Surrogate-model predictions

surrogate HSE06 gives one H atom in an interstitial position adjacent to N at an interstitial site in bixbyite Sc2O3 a binding energy (positive if they attract) (between neutral defects) of 3.86 eV.
estimated HSE06 predicts that the Ni_i defect with one Cu atom in an interstitial position as its nearest neighbour in silicon has a Fermi-level-dependent binding energy at mid-gap of 0.12 eV.
ML-predicted HSE06 gives the Bi_C-Ge_Si pair in 4H-SiC (remark: shallow levels aren't counted) an energy of the +1/-1 transition above the valence band top of 2.59 eV.
ML-predicted HSE06 predicts that Ta on the Hf sublattice and interstitial Na side by side in HfZrO4 [Pc] (an ordered alloy) (remark: shallow levels aren't counted) has a -3/-4 thermodynamic level below the CBM of 0.17 eV.
surrogate HSE06 predicts that substitutional O on the N site paired with the C_Al substitutional defect at nearest-neighbour distance in wurtzite AlN has a binding energy (attraction positive) for C_Al(+1) + O_N(+1) → C_Al–O_N(+2) of 0.45 eV.
surrogate HSE06 predicts that Si on the Be sublattice next to Ga substituting for O in α-BeO has a binding energy (positive if they attract) (Ga_O(-3) + Si_Be(0) → Ga_O–Si_Be(-3)) of 2.71 eV.
ML-estimated r2SCAN predicts that interstitially diffusing N, q = -3 in MgO [Fm-3m] (rock-salt) has a migration barrier of 2.11 eV.
ML-estimated HSE06 gives the Y-on-Hf substitution and interstitial O side by side in polar orthorhombic HfO2 a binding energy of the complex formed via Y_Hf(-1) + O_i(+2) → Y_Hf–O_i(+1) of 0.73 eV.
ML-r2SCAN gives Mo_int [+4] in rutile GeO2 a migration barrier of 1.72 eV.
ML-predicted HSE06 predicts that a C_i interstitial beside substitutional fluorine on the tellurium sublattice in cubic CdTe has a charge-conserving binding energy for F_Te(+1) + C_i(+2) → F_Te–C_i(+3) of 0.09 eV.
ML-predicted HSE06 predicts that substitutional In on the Zn site as a nearest neighbour of Cl occupying one O site in wurtzite ZnO has a E_B (neutral) of -0.79 eV.
ML-predicted HSE06 gives the K_Si-Nb_Si pair in α-quartz SiO2 a binding energy evaluated at the conduction band's bottom of -1.17 eV.
ML-predicted HSE06 gives N replacing an O atom next to an extra, interstitial Na atom in bixbyite In2O3 (remark: shallow levels aren't counted) a ε(+3/+2) above the valence band maximum of 1.13 eV.
ML-predicted HSE06 gives a single O interstitial immediately neighbouring the P_Ca substitutional defect in fluorite CaF2 a neutral binding energy of 4.37 eV.
ML-predicted HSE06 predicts that the Zn_Sn-Cl_i pair in litharge-type SnO (remark: shallow levels aren't counted) has a 0/-1 ionization level above the VBM of 0.35 eV.
estimated r2SCAN gives the -1 state of N(O) diffusing via V(O) in tetragonal ZrO2 a migration barrier of 2.32 eV.